Surrogate-model predictions

According to surrogate r2SCAN+rVV10, B2 TbZn (100)/monoclinic SrSiO3 (100) (remark: this method failed a lab check: work of separation) has an interface separation energy of 1.2 J m⁻².
According to surrogate r2SCAN+rVV10, Fm-3m Co2MnSi(110) on Cmmm Nb5B6(010) has an interface separation energy of 4.4 J m⁻².
At the surrogate r2SCAN+rVV10 level, hexagonal NbAu2 (10-11)/CsCl-type TbMg (100) shows an interface separation energy of 3.3 J m⁻².
At the surrogate r2SCAN+rVV10 level, tetragonal Mo2N (101)/rhombohedral Pd20Te7 (11-20) shows an interface separation energy of 4.1 J m⁻².